# Estimates from a network trained on simulations

Calculations on In on Pb's site in Ca3PbS4 (R-3m) (in the growth that favours it most) with ML-r2SCAN with HSE06 band edges (remark: further charges may be stable) yield a defect formation energy at mid-gap of 0.30 eV. Calculations on the Er_K defect in K₄H₁₁C₁₁N₇O₁₄ (P3̄m1) (in the growth limit that most favours this defect) with ML-r2SCAN with HSE06 band edges (remark: further charges may be stable) yield a defect formation energy at mid-gap of 3.26 eV. With ML-r2SCAN with HSE06 band edges, we obtain for the V_Zr defect in ZrZn₃SN₄ (P1̄) (in the growth limit that most favours this defect) (remark: further charges may be stable) a defect formation energy at mid-gap of 4.37 eV. Calculations on vanadium substituting for tantalum in GaTaO₄ (P2/c) (in the growth limit that most favours this defect) with ML-r2SCAN with HSE06 band edges (remark: further charges may be stable) yield a defect formation energy at mid-gap of 0.71 eV. Calculations on a Nd-for-Al substitution in Al4C2SSe (I-4, No. 82) with an ML model of the study of a defect (r2SCAN, against HSE06's band edges) (remark: further charges may be stable) yield a ΔEf of the defect at midgap under optimal growth conditions for its formation of 3.30 eV. With ML-r2SCAN+rVV10 with HSE06 band edges, we obtain for the Znᵢ defect in ordered Mg₀.₅Zn₀.₅Te (I4̄2d) (in the growth limit that most favours this defect) (remark: further charges may be stable) a defect formation energy at mid-gap of 2.09 eV. Calculations on Mg on Al's site in InAlP2 (P-4m2) with an ML model of the study of a defect (r2SCAN, against HSE06's band edges) (remark: further charges may be stable) yield a ΔEf of the defect at midgap under optimal growth conditions for its formation of 0.27 eV. With ML-r2SCAN with HSE06 band edges, we obtain for the Hg_Si defect in MnAlSi (I4mm) (in the growth limit that most favours this defect) (remark: further charges may be stable) a defect formation energy at mid-gap of 3.45 eV. Calculations on the V_La defect in LaP₃ (C2/m) (in the growth limit that most favours this defect) with ML-r2SCAN with HSE06 band edges (remark: further charges may be stable) yield a defect formation energy at mid-gap of 2.88 eV. Calculations on the Ir_Te defect in HgTeSe₂O₈ (Aem2) (in the growth limit that most favours this defect) with ML-r2SCAN+rVV10 with HSE06 band edges (remark: further charges may be stable) yield a defect formation energy at mid-gap of 2.07 eV. Calculations on the La_Ba defect in melilite-type Ba₂MgGe₂O₇ (in the growth limit that most favours this defect) with ML-r2SCAN with HSE06 band edges (remark: further charges may be stable) yield a defect formation energy at mid-gap of -0.69 eV. Calculations on the Nb_Co defect in ZnCoMo₆S₈ (P1) (in the growth limit that most favours this defect) with ML-r2SCAN with HSE06 band edges (remark: further charges may be stable) yield a defect formation energy at mid-gap of 1.71 eV. With an ML model of the study of a defect (r2SCAN, against HSE06's band edges), we obtain for the P_Zn defect in ZnO (Cmcm) (remark: further charges may be stable) a ΔEf of the defect at midgap under optimal growth conditions for its formation of -0.65 eV. With ML-r2SCAN with HSE06 band edges, we obtain for the V_Zn defect in Zn₂Si₂AsP₃ (C2/m) (in the growth limit that most favours this defect) (remark: further charges may be stable) a defect formation energy at mid-gap of 1.60 eV. With ML-r2SCAN with HSE06 band edges, we obtain for the Te_As defect in ordered AlAs₀.₅P₀.₅ (P4̄m2) (in the growth limit that most favours this defect) (remark: further charges may be stable) a defect formation energy at mid-gap of 0.01 eV. With ML-r2SCAN with HSE06 band edges, we obtain for the V_Cs defect in Cs₆Tc₂Sn₃P₁₄ (C2/c) (in the growth limit that most favours this defect) (remark: further charges may be stable) a defect formation energy at mid-gap of 0.66 eV.